Surrogate-model predictions

Formula	Space group	System	Theory	Result
wurtzite GaN	P63mc	Hf on Ga's site next to interstitial Li	ML-HSE06	binding energy E_b for Hf_Ga⁺ + Liᵢ⁺ ⇌ (Hf_Ga-Liᵢ)²⁺ (positive if bound) -0.39 eV
α-quartz GeO₂	P3₁21, No. 152	substitutional Hf on the Ge site complexed with substitutional Ca on the Ge site	ML-predicted HSE06	binding energy E_b for Ca_Ge⁻ + Hf_Ge⁰ ⇌ (Ca_Ge-Hf_Ge)⁻ (positive if bound) 0.54 eV
monoclinic HfO₂	P2₁/c, No. 14	substitutional Si on the O site complexed with substitutional B on the Hf site	estimated HSE06	binding energy E_b for B_Hf⁻ + Si_O⁴⁺ ⇌ (B_Hf-Si_O)³⁺ (positive if bound) 4.64 eV
cubic CaF₂	Fm3̄m, No. 225	Ca monovacancy complexed with substitutional In on the Ca site	ML-estimated HSE06	binding energy E_b for neutral defects (positive if bound) 6.71 eV
2H-WS2	P63/mmc	Ga on W's site next to Si on S's site	ML-estimated HSE06	binding energy E_b for Ga_W⁻ + Si_S⁰ ⇌ (Ga_W-Si_S)⁻ (positive if bound) 0.62 eV
zinc-blende ZnSe	F-43m	Ta on Zn's site next to interstitial N	ML-HSE06	binding energy E_b for Ta_Zn⁺ + Nᵢ⁰ ⇌ (Ta_Zn-Nᵢ)⁺ (positive if bound) 0.47 eV
rhombohedral perovskite AlLaO₃	-	La monovacancy complexed with substitutional As on the O site	ML-predicted HSE06	binding energy E_b for As_O⁷⁺ + V_La⁻ ⇌ (As_O-V_La)⁶⁺ (positive if bound) 4.9 eV
Si	-	substitutional Zr complexed with substitutional Ti	ML-predicted HSE06	binding energy E_b for Ti_Si⁰ + Zr_Si⁰ ⇌ (Ti_Si-Zr_Si)⁰ (positive if bound) 0.16 eV
α-Al₂O₃	R3̄c, No. 167	substitutional N on the O site complexed with substitutional Be on the Al site	ML-HSE06	binding energy E_b for Be_Al⁰ + N_O⁺ ⇌ (Be_Al-N_O)⁺ (positive if bound) 2.01 eV
4H-SiC	P63mc	Sb on Si's site next to a vacancy of Si	ML-estimated HSE06	binding energy E_b for p-type limit, E_F = E_v (positive if bound) 0.22 eV
monoclinic ZnGaInO₄	P2/m, No. 10	substitutional P on the O site complexed with substitutional Hf on the In site, alloy in an ordered configuration	estimated HSE06	binding energy E_b for Hf_In⁺ + P_O⁻ ⇌ (Hf_In-P_O)⁰ (positive if bound) 0.37 eV
cubic BAs	F4̄3m, No. 216	interstitial Ni complexed with substitutional Y on the B site	ML-HSE06	binding energy E_b for Y_B⁰ + Niᵢ⁰ + h⁺ ⇌ (Y_B-Niᵢ)⁺ (positive if bound) 0.17 eV
quartz (SiO₂)	P3₂21, No. 154	substitutional Hf on the Si site complexed with substitutional Ba on the Si site	surrogate HSE06	binding energy E_b for neutral defects (positive if bound) 1.18 eV
monoclinic Ga₂O₃	-	interstitial Cl complexed with substitutional Ge on the Ga site	estimated HSE06	binding energy E_b for neutral defects (positive if bound) 1.09 eV
zincblende Si₀.₅Ge₀.₅	-	substitutional B on the Si site complexed with substitutional Ag on the Si site, alloy in an ordered configuration	estimated HSE06	binding energy E_b for Ag_Si⁻ + B_Si⁻ ⇌ (Ag_Si-B_Si)²⁻ (positive if bound) -0.06 eV
hafnon (HfSiO₄)	-	interstitial Na complexed with substitutional F on the O site	ML-estimated HSE06	binding energy E_b for p-type limit, E_F = E_v (positive if bound) -0.32 eV
h-BN	P63/mmc	Mg on B's site next to interstitial Ni	ML-HSE06	binding energy E_b for neutral defects (positive if bound) 3.12 eV
2H-WSe2	P63/mmc	Ga on Se's site next to a vacancy of Se	ML-predicted HSE06	binding energy E_b for Ga_Se⁻ + V_Se⁰ ⇌ (Ga_Se-V_Se)⁻ (positive if bound) 0.51 eV
bixbyite In₂O₃	Ia3̄, No. 206	substitutional Li on the In site complexed with substitutional Hf on the In site	ML-HSE06	binding energy E_b for n-type limit, E_F = E_c (positive if bound) 1.02 eV
tetragonal SnO	-	interstitial F complexed with substitutional Sr on the Sn site	ML-HSE06	binding energy E_b for Sr_Sn⁰ + Fᵢ⁻ ⇌ (Sr_Sn-Fᵢ)⁻ (positive if bound) 0.55 eV
Ge	-	interstitial Cr complexed with substitutional Cr	ML-estimated HSE06	binding energy E_b for Cr_Ge⁰ + Crᵢ⁺ ⇌ (Cr_Ge-Crᵢ)⁺ (positive if bound) 0.62 eV
HfZrO4	Pc	Sc on Zr's site next to Ti on Hf's site, an ordered alloy	ML-HSE06	binding energy E_b for Sc_Zr⁺ + Ti_Hf⁺ ⇌ (Sc_Zr-Ti_Hf)²⁺ (positive if bound) 0.07 eV
β-Si₃N₄	P6₃/m, No. 176	substitutional C on the N site complexed with substitutional Be on the Si site	ML-HSE06	binding energy E_b for Be_Si⁰ + C_N⁺ + 2 h⁺ ⇌ (Be_Si-C_N)³⁺ (positive if bound) 3.52 eV
diamond (C)	-	interstitial Cl complexed with substitutional N	ML-HSE06	binding energy E_b for E_F = E_v + E_g/2 (positive if bound) 2.48 eV